Values estimated by a neural network for known or invented materials:

According to ML-r2SCAN with spin–orbit coupling, Sr3AlAs3 [Pnma] has a valence spin splitting coefficient α of 0.000 eV Å.
At the ML-r2SCAN with spin–orbit coupling level, ScC3N5 [P21/c, no. 14] shows a valence spin splitting coefficient α of 0.000 eV Å.
At the ML-r2SCAN with spin–orbit coupling level, C7H5ZnN3S2 [P21/c] shows a valence spin splitting coefficient α of 0.000 eV Å.
At the ML-r2SCAN with spin–orbit coupling level, Al4Zn3Te9Se [P21/c] shows a valence spin splitting coefficient α of 0.000 eV Å.
At the ML-r2SCAN with spin–orbit coupling level, C18H13PSe4 [P-1, no. 2] shows a valence spin splitting coefficient α of 0.000 eV Å.
At the ML-r2SCAN with spin–orbit coupling level, chromium titanium oxide (CrTi2O7) [P-3, no. 147] shows a valence spin splitting coefficient α of 0.000 eV Å.
At the ML-r2SCAN with spin–orbit coupling level, KYSiS4 [P21, no. 4] shows a valence spin splitting coefficient α of 0.071 eV Å.
According to ML-r2SCAN with spin–orbit coupling, HfMg3Zr2Ag6F24 [Pmmm, no. 47] has a valence spin splitting coefficient α of 0.000 eV Å.
According to ML-r2SCAN with spin–orbit coupling, C17H8F3N5 [P-1, no. 2] has a valence spin splitting coefficient α of 0.000 eV Å.
According to ML-r2SCAN with spin–orbit coupling, Fr5CuTe4O11 [P4/mmm, no. 123] has a valence spin splitting coefficient α of 0.000 eV Å.
At the ML-r2SCAN with spin–orbit coupling level, C2S (Ca2SiO4) [P42/ncm, no. 138] shows a valence spin splitting coefficient α of 0.000 eV Å.
According to ML-r2SCAN with spin–orbit coupling, Si11H12OS2 [P-1, no. 2] has a valence spin splitting coefficient α of 0.000 eV Å.